Properties predicted by machine learning for real and hypothetical materials (not calculations):

With ML-PBEsol + spin-orbit coupling, we obtain for the uranium ruthenium boride URu4B4 (space group I41/acd) a ρ(300 K) of 136 μΩ-cm.
Calculations on amorphous P46Ge29Te25 oxide with ML-r²SCAN (remark: a learned potential made the glass) yield a zero-frequency dielectric constant of 9.3.
With ML-PBEsol, we obtain for V2B3W9N2 (space group Pm-3m) a G of 184 GPa.
With ML-r²SCAN, we obtain for the magnesium platinum tungsten oxide MgPtWO6 (space group P63/mmc) an ion-clamped dielectric constant of 5.45.
Calculations on C5H4SnO4 (space group P-31m) with ML-r²SCAN+rVV10 yield an estimated Eg of 2.92 eV.
Calculations on RbLi3In2Cu12Se11 (space group R3) with ML-r²SCAN yield a bulk modulus of 55 GPa.
Calculations on a B2 PrMg(110) contact to trigonal Rb2PtC2(10-10) with ML-r²SCAN+rVV10 with HSE06 band edges (remark: this method failed a lab check; 4f levels left out) yield a Schottky barrier to the conduction band of 0.54 eV.
Calculations on a (010)-oriented Cs3As4OBr6F7 surface (space group P1) with ML-r²SCAN yield a specific surface energy of 0.07 J m-2.
With an ML model of the study of a defect (r²SCAN+rVV10, against HSE06's band edges), we obtain for Na on Sn's site in SnAs2Se4 (space group R-3m) (remark: further charges may be stable) a defect formation energy E_f (EF at midgap, most favorable chemical potentials) of -0.47 eV.
Calculations on the potassium silver chromium oxide KAgCr2O7 (space group C2) with ML-HSE06 yield an E_form of -1.54 eV atom⁻¹.
Calculations on Ba_i in BaAl2O4 (barium aluminate) (space group Fd-3m) (in the growth limit that most favours this defect) with ML-r²SCAN with HSE06 band edges (remark: further charges may be stable) yield an E_form (EF at midgap) of 3.22 eV.
With ML-HSE06 + spin-orbit coupling, we obtain for the InGaAs (50% In)/In0.75Al0.25As0.4375P0.5625 heterojunction, strained to InP (001) (remark: this method failed a lab check) a valence band discontinuity ΔEv (positive if higher in In0.5Ga0.5As) of 0.35 eV.
Calculations on Va_O^× in LiIn5Hf2(BO3)8 (space group P21) (O-rich chemical potentials) with ML-r²SCAN yield an E_f of 5.31 eV.
With ML-HSE06 + spin-orbit coupling, we obtain for the In0.5Al0.0625Ga0.4375As/Al0.75Ga0.25As0.375Sb0.625 heterojunction, strained to InAs (001) (remark: this method failed a lab check) a valence band discontinuity ΔEv (positive if higher in In0.5Al0.0625Ga0.4375As) of -0.04 eV.
With ML-r²SCAN+rVV10 with HSE06 band edges, we obtain for Pt(001) in contact with lithium metasilicate-structured Li2SiO3(100) a Schottky barrier to the conduction band of 3.98 eV.
With ML-r²SCAN+rVV10 with HSE06 band edges, we obtain for Be_i in magnesium beryllium sulfide MgBeS2 (space group Pmn21) (in the growth limit that most favours this defect) (remark: further charges may be stable) an E_form (EF at midgap) of 1.58 eV.
With ML-r²SCAN, we obtain for Hf5C4N (space group R3m) a bulk modulus of 252 GPa.
Calculations on SrMn(SO4)2 (space group R-3) (at 300 K) with ML-r²SCAN+U yield a kL (no isotope scattering) of 1.63 W/m·K.
With ML-r²SCAN+rVV10, we obtain for amorphous B0.77Si0.12Ge0.11O1.61 (remark: a learned potential made the glass) a dens. of 2.15 g/cc.
Calculations on Sb(0001) in contact with bixbyite-structured Y2O3(110) with ML-r²SCAN+rVV10 (remark: this method failed a lab check) yield an ideal work of separation of 0.46 J m-2.
With ML-r²SCAN+rVV10 with HSE06 band edges, we obtain for I41md TaAs(001) on F-43m LiZnP(110) (remark: this method failed a lab check) a Schottky barrier to the conduction band of 0.84 eV.
Calculations on the SrTiO3/NaNbO3 heterojunction, strained to SrTiO3 (001) with an ML model of a dielectric-dependent hybrid + spin-orbit coupling (remark: this method failed a lab check) yield a valence band discontinuity ΔEv (positive if higher in SrTiO3) of 0.37 eV.
With ML-r²SCAN, we obtain for Y21Al22InSnGe14Pt7 (space group C2/c) an estimated Eg of 0.00 eV.
With ML-HSE06 + spin-orbit coupling, we obtain for the Ge/GaAsP (18.75% P) heterojunction, strained to GaAs (001) (remark: this method failed a lab check) a valence band discontinuity ΔEv (positive if higher in Ge) of 0.62 eV.
With ML-r²SCAN, we obtain for Au in Al at 700 K a GB segregation free energy of -0.44 eV.
With ML-r²SCAN, we obtain for the barium gallium aluminum sulfide BaGaAlS4 (space group P4/nbm) an effective hole mass of 1.32 mₑ.
Calculations on Ti8Mn3W4N15 (space group Ibam) with ML-r²SCAN yield a ρ(300 K) of 76 μΩ-cm.
Calculations on the (100) surface of Tm2GeTe4 (space group Fd-3m) with ML-r²SCAN+rVV10 (remark: 4f levels left out) yield a VBM depth below vacuum of 4.96 eV.
With ML-r²SCAN+rVV10, we obtain for SrCaNiSi (space group R3m) a G of 11.7 GPa.
With ML-r²SCAN with hybrid band edges, we obtain for Sc2Zr2O7 on top of MoS2 monolayer (remark: a learned potential made the glass; this method failed a lab check) a ΔEc (Sc2Zr2O7 minus MoS2) of 2.32 eV.
With ML-r²SCAN, we obtain for Pd at infinite dilution in Hf (hafnium) (space group P63/mmc) an enthalpy of solution from the pure element of -0.31 eV.
Calculations on CoAl(110) in contact with B-type pentoxide-structured Ta2O5(111) with ML-r²SCAN+rVV10 with HSE06 band edges yield a Schottky barrier to the conduction band of 0.94 eV.